Estimates, from a fitted model

# ML-estimated fundamental band gap [eV]; ML-estimated Debye temperature [kelvins]
In2CuAg0.9Li0.1Se4 = 1.08, 196
LaMg1.2Ni0.8H7 = 2.09, 471
As0.3Er0.7I3 = 2.30, 114
Te0.79S0.21 = 0.69, 153
BaTi3Y2O10 = 3.32, 518
Ca0.21Sr0.79Br2 = 6.08, 174
Li2TiSeO6 = 3.62, 571
Zn0.15Mn0.85Ga2Se4 = 2.52, 238
As2Se2.91S0.09 = 1.88, 179
K3TbFe2Se2Br20 = 1.91, 127
LiSb(SO4)2 = 4.78, 304
Mn0.38Zn0.62SiN2 = 3.90, 680
LiSc0.2Nd0.8S2 = 2.79, 323
Na2TeI6 = 1.60, 121
Na2Sb = 0.74, 217
In1.8Ga0.2HgSe4 = 1.44, 175